Machine-learning estimates, not calculations

At the ML-estimated r²SCAN+rVV10 level, Ir(111) on Sn-ended orthorhombic perovskite-structured CaSnO3(010) (remark: this method failed a lab check: a work of adhesion's change between two substrates) shows an interfacial cleavage energy of 2.04 J/m^2.
At the ML-estimated r²SCAN+rVV10 level, Sr(111) on N-ended TaN(11−21) (ε-TaN type) (remark: this method has passed no lab check, and failed one on pairs that react) shows an interfacial cleavage energy of 2.33 J/m^2.
According to ML-estimated r²SCAN+rVV10, the fcc Au(100)/monoclinic As2Te3(100) interface (remark: this method failed a lab check: work of separation) has a work of separation (WoS) of 0.73 J/m^2.
At the ML-estimated r²SCAN+rVV10 level, P63/mmc Mg(10-10) on P63/mmc WS2(0001) (remark: this method failed a lab check: work of separation) shows a work of separation (WoS) of 0.62 J/m^2.
According to ML-estimated r²SCAN+rVV10, the orthorhombic YGe3(010)/orthorhombic ScGe2(021) interface has a work of separation (WoS) of 2.17 J/m^2.
At the ML-estimated r²SCAN+rVV10 level, the cubic SiGe(110)/β-Mg2Si(110) interface shows a work of separation (WoS) of 1.79 J/m^2.
At the ML-estimated r²SCAN+rVV10 level, the hexagonal V2AlC(0001)/hexagonal NbB2(10-11) interface shows a work of separation (WoS) of 4.53 J/m^2.
At the ML-estimated r²SCAN+rVV10 level, the tetragonal Sr2ZnN2(110)/rhombohedral CsICl2(01-12) interface shows a work of separation (WoS) of 0.37 J/m^2.
According to ML-estimated r²SCAN+rVV10, P6/mmm HfB2(10-11) on F-43m ScPtSb(110) (remark: this method failed a lab check: work of separation) has a work of separation (WoS) of 2.53 J/m^2.
At the ML-estimated r²SCAN+rVV10 level, the cubic Nb3Pt(111)/orthorhombic CuSbS2(001) interface (remark: this method failed a lab check: work of separation) shows a work of separation (WoS) of 3.49 J/m^2.
According to ML-estimated r²SCAN+rVV10, the C49 ZrSi2(001)/B2 TbMg(110) interface has a work of separation (WoS) of 2.32 J/m^2.
According to ML-estimated r²SCAN+rVV10, the tetragonal Cu2HgSiTe4(001)/cubic CaSe(100) interface has a work of separation (WoS) of 0.62 J/m^2.
At the ML-estimated r²SCAN+rVV10 level, the rhombohedral IrF3(01-12)/half-Heusler LiZnN(110) interface shows a work of separation (WoS) of 1.85 J/m^2.
According to ML-estimated r²SCAN+rVV10, the hcp Lu(10-10)/tetragonal Sr4As2O(001) interface (remark: this method failed a lab check: work of separation) has a work of separation (WoS) of 1.15 J/m^2.
According to ML-estimated r²SCAN+rVV10, the cubic ScPt3(111)/orthorhombic Cu3Sn(100) interface has a work of separation (WoS) of 3.38 J/m^2.
According to ML-estimated r²SCAN+rVV10, the tetragonal BaNb7O9(001)/rock-salt CdO(100) interface (remark: this method failed a lab check: work of separation) has a work of separation (WoS) of 1.46 J/m^2.